Q: What does ML-DFT (r2SCAN) give for RbCoH3 (P63/mmc)?
A: The lead of parallel spins over the best other order is -19 meV per magnetic atom.

Q: What does ML-DFT (r2SCAN) give for intermetallic ZrAg4Ga (F-43m, cubic)?
A: The absorption of a small sphere in water (400 to 700 nm) is 15 μm²/μm³.

Q: What does ML-DFT (r2SCAN) give for francium sodium magnesium germanide (FrNa3Mg2Ge2) (P-43n, cubic)?
A: The distance to the next conduction band is 0.3 eV.

Task: estimate the ML-DFT (r2SCAN) result for plutonium germanide (PuGe5) (P6/mmm, hexagonal).
Answer: spin polarisation of current -19 %

Q: What does ML-r²SCAN+U give for Zr2CrO5 (Fddd)?
A: The Curie Weiss temperature is -91 K.

Q: What does ML-r²SCAN+rVV10 give for amorphous Zr0.6Bi0.4O1.309N0.327 (remark: a learned potential made the glass)?
A: The mean coordination of the cations is 5.7.

Q: What does ML-DFT (r2SCAN) give for YAuSi (Pnma)?
A: The absorption of a small sphere in water (400 to 700 nm) is 12 μm²/μm³.

Task: estimate the ML-DFT (r2SCAN) result for calcium lanthanum nitride (CaLa4N4) (I4/m, tetragonal).
Answer: plasmonic quality −ε1/ε2 at 633 nm 0.0

Q: What does ML-DFT (r2SCAN) give for lanthanum plutonium oxide (La3PuO7) (C222_1, orthorhombic)?
A: The vibrational free energy (600 K) is -92 meV/atom.

Q: What does ML-r²SCAN+rVV10 give for Cu3Sr(OH)6Cl2 (P-3m1)?
A: The hole mass (in the ab plane) is 5 m_e.

Task: estimate the ML-r²SCAN+rVV10 result for barium tin sulfide (Ba2SnS4) (P2_1/m, monoclinic) (for T = 300 K).
Answer: lattice thermal conductivity in 100 nm grains 0.6 W/(m K)

Q: What does ML-DFT (r2SCAN) give for scandium gold silicide (ScAu3Si2) (C2/m, monoclinic)?
A: The interband ε2 (1 eV) is 35.